Machine-learning estimates, not calculations

R-3m B(11-20) on P42/nmc ZrO2(100) was studied in estimated r2SCAN+rVV10, where its work of separation equals 2.5 J/m².
cubic TaN(100)/tetragonal K₂HgO₂(001) was studied in estimated r2SCAN+rVV10 (remark: this method failed a lab check: work of separation), where its work of separation equals 0.5 J/m².
the B-ended MoB₂(0001)/Re(0001) interface was studied in estimated r2SCAN+rVV10 (remark: this method has passed no lab check, and failed one on pairs that react), where its work of separation equals 4.6 J/m².
Within estimated r2SCAN+rVV10, C40 TaGe₂(101̄1)/tetragonal FePt(001) is found to have a work of separation of 4.1 J/m².
Within estimated r2SCAN+rVV10, trigonal Ti₃O(0001)/cubic MgAu(111) is found to have a work of separation of 3.2 J/m².
monoclinic TaSb₂(001)/orthorhombic TiSi(210) was studied in estimated r2SCAN+rVV10, where its work of separation equals 2.7 J/m².
monoclinic GdNbO₄(221̄)/cubic Si(111) was studied in estimated r2SCAN+rVV10, where its work of separation equals 1.8 J/m².
bcc V(110)/α-W(111) was studied in estimated r2SCAN+rVV10, where its work of separation equals 5.4 J/m².
Within estimated r2SCAN+rVV10, cubic Cu₃Au(100)/hexagonal TiSe(101̄0) is found to have a work of separation of 1.7 J/m².
Within estimated r2SCAN+rVV10, δ-Ni₂Si(101)/orthorhombic RbO(011) (remark: this method failed a lab check: work of separation) is found to have a work of separation of 0.7 J/m².
Within estimated r2SCAN+rVV10, P6/mmm LaGa2(0001) on P-6m2 MoP(0001) is found to have a work of separation of 4 J/m².
Within estimated r2SCAN+rVV10, L21 Co₂MnGe(100)/β-YSF(101̄0) (remark: this method failed a lab check: work of separation) is found to have a work of separation of 1.2 J/m².
Within estimated r2SCAN+rVV10, hexagonal Co(0001)/CsCl-type NdHg(111) is found to have a work of separation of 2.8 J/m².
α-Al(110)/rutile IrO₂(110) was studied in estimated r2SCAN+rVV10, where its work of separation equals 3.6 J/m².
Within estimated r2SCAN+rVV10, P63/mmc Ho(0001) on P6/mmm LaCu2(10-11) is found to have a work of separation of 2.4 J/m².
orthorhombic TlI(010)/orthorhombic Ca₂SiO₄(010) was studied in estimated r2SCAN+rVV10, where its work of separation equals 0.6 J/m².
Within estimated r2SCAN+rVV10, orthorhombic PdGe(111)/hexagonal Tc(101̄0) is found to have a work of separation of 3.8 J/m².
Within estimated r2SCAN+rVV10, Pnma IrGe(001) on Pnma PdSi(011) is found to have a work of separation of 3.4 J/m².
cubic Ir(100)/rhombohedral BiFeO₃(112̄0) was studied in estimated r2SCAN+rVV10 (remark: this method failed a lab check: work of separation), where its work of separation equals 2.4 J/m².
the TaN-ended Ta₂N(101̄1)/Ir(111) interface was studied in estimated r2SCAN+rVV10 (remark: this method has passed no lab check, and failed one on pairs that react), where its work of separation equals 3.9 J/m².
hexagonal PtSn(101̄0)/orthorhombic TaNi₃(010) was studied in estimated r2SCAN+rVV10, where its work of separation equals 3.2 J/m².
Cmcm Pd3S(001) on R-3m Sb2Te3(0001) was studied in estimated r2SCAN+rVV10 (remark: this method failed a lab check: work of separation), where its work of separation equals 1.3 J/m².
P6/mmm YGa2(0001) on P21/m HfSe3(001) was studied in estimated r2SCAN+rVV10 (remark: this method failed a lab check: work of separation), where its work of separation equals 2.5 J/m².
Within estimated r2SCAN+rVV10, hexagonal YB₂(101̄1)/δ-UO₃(110) (remark: this method failed a lab check: work of separation) is found to have a work of separation of 2.2 J/m².
Sr(001) on CeO2(111) (fluorite structure) was studied in estimated r2SCAN+rVV10 (remark: this method failed a lab check: a work of adhesion's change between two substrates), where its work of separation equals 1.8 J/m².
Within estimated r2SCAN+rVV10, orthorhombic BiTi₈O₇(010)/λ-NdBO₃(100) (remark: this method failed a lab check: work of separation) is found to have a work of separation of 1.5 J/m².
Ti(0001) on PbO(001) (litharge structure) was studied in estimated r2SCAN+rVV10 (remark: this method failed a lab check: a work of adhesion's change between two substrates), where its work of separation equals 0.9 J/m².
Within estimated r2SCAN+rVV10, the O-ended PdCoO₂(0001)/CoAl(110) interface (remark: this method has passed no lab check, and failed one on pairs that react) is found to have a work of separation of 3.8 J/m².
Ca(111) on TiSi(001) (FeB structure) was studied in estimated r2SCAN+rVV10 (remark: this method has passed no lab check, and failed one on pairs that react), where its work of separation equals 1.8 J/m².
Within estimated r2SCAN+rVV10, Pnnm OsP2(010) on Fm-3m RbI(110) is found to have a work of separation of 0.5 J/m².
A15 Nb₃Au(100)/tetragonal NbAs(001) was studied in estimated r2SCAN+rVV10, where its work of separation equals 4.2 J/m².
Within estimated r2SCAN+rVV10, α-Ta(110)/cubic YPt₃(100) is found to have a work of separation of 5.5 J/m².